Estimates for ideal, clean interfaces

WSi-terminated W5Si3-type W5Si3 (110)–La (001) interface by surrogate r2SCAN+rVV10 (remark: this method has passed no lab check, and failed one on pairs that react) => interfacial work of separation 3 J m⁻²
F-43m TmNiSb (110) on a F-43m YNiSb (100) substrate by surrogate r2SCAN+rVV10 => interfacial work of separation 2.1 J m⁻²
Fm-3m Ag (100) on a P-3m1 Co2AlSi2 (0001) substrate by surrogate r2SCAN+rVV10 => interfacial work of separation 2.1 J m⁻²
P4/mmm CoPt(100) on R-3c LaAlO3(11-20) by surrogate r2SCAN+rVV10 (remark: this method failed a lab check: work of separation) => interfacial work of separation 1.9 J m⁻²
R-3m Ti8C5 (01-12) on an I-4 ZnGa2Te4 (001) substrate by surrogate r2SCAN+rVV10 (remark: this method failed a lab check: work of separation) => interfacial work of separation 1.9 J m⁻²
Pnma SrIn2O4(100) on R-3m RbLuO2(0001) by surrogate r2SCAN+rVV10 => interfacial work of separation 1.2 J m⁻²
Im-3m Mo (111) on a Fd-3m Si (110) substrate by surrogate r2SCAN+rVV10 (remark: this method failed a lab check: work of separation) => interfacial work of separation 3.9 J m⁻²
Pm-3n Nb3Pt (110) on a Cmcm TlI (001) substrate by surrogate r2SCAN+rVV10 (remark: this method failed a lab check: work of separation) => interfacial work of separation 1.4 J m⁻²
P6/mmm YGa2(10-11) on P63/mmc SrCuAs(0001) by surrogate r2SCAN+rVV10 (remark: this method failed a lab check: work of separation) => interfacial work of separation 0.8 J m⁻²
Pt-terminated delafossite-type PtCoO2 (0001)–Sr (111) interface by surrogate r2SCAN+rVV10 (remark: this method has passed no lab check, and failed one on pairs that react) => interfacial work of separation 3.7 J m⁻²
Pm-3m Mg3NF3 (100) on a P6_3/mmc MnTe (10-10) substrate by surrogate r2SCAN+rVV10 => interfacial work of separation 0.4 J m⁻²
Ce(111) on SrHfO3(001) (orthorhombic perovskite structure) by surrogate r2SCAN+rVV10 (remark: this method failed a lab check: a work of adhesion's change between two substrates) => interfacial work of separation 1.7 J m⁻²
Pnma SrZrO3 (001) on a Pnma LaRhO3 (001) substrate by surrogate r2SCAN+rVV10 => interfacial work of separation 3.2 J m⁻²
P6_3/mmc Ti (10-10) on a Pnnm CrB4 (101) substrate by surrogate r2SCAN+rVV10 => interfacial work of separation 4.9 J m⁻²
I4/mcm Mo5Ge3 (100) on a Pcca BiGaO3 (100) substrate by surrogate r2SCAN+rVV10 (remark: this method failed a lab check: work of separation) => interfacial work of separation 1.6 J m⁻²
Cmcm VB (010) on a P-31m BaSb2O6 (11-20) substrate by surrogate r2SCAN+rVV10 (remark: this method failed a lab check: work of separation) => interfacial work of separation 3.7 J m⁻²
P63/mmc Pt2Si3(0001) on P-3m1 MgAl2C2(10-11) by surrogate r2SCAN+rVV10 (remark: this method failed a lab check: work of separation) => interfacial work of separation 2.1 J m⁻²
Fe2P-type Pd2Si (11−21)–Cu (111) interface by surrogate r2SCAN+rVV10 (remark: this method has passed no lab check, and failed one on pairs that react) => interfacial work of separation 2.8 J m⁻²
P2_1/m HfTe3 (001) on a P6_3mc CdSe (11-20) substrate by surrogate r2SCAN+rVV10 (remark: this method failed a lab check: work of separation) => interfacial work of separation 0.2 J m⁻²
Pa-3 PtAs2(100) on Fm-3m NaBr(100) by surrogate r2SCAN+rVV10 => interfacial work of separation 0.3 J m⁻²
I4/mmm TiAl3 (001) on a Fm-3m Co2MnSn (100) substrate by surrogate r2SCAN+rVV10 => interfacial work of separation 4.6 J m⁻²
P-4m2 AlGaAs2 (112) [zincblende (110)] on a Pnma P2O5 (100) substrate by surrogate r2SCAN+rVV10 => interfacial work of separation 0.2 J m⁻²
P63/mmc PtSb(10-10) on Fm-3m HfC(100) by surrogate r2SCAN+rVV10 => interfacial work of separation 1.1 J m⁻²
I4/mmm Mn2Au(001) on Fm-3m Cs2ZrCl6(100) by surrogate r2SCAN+rVV10 (remark: this method failed a lab check: work of separation) => interfacial work of separation 0.2 J m⁻²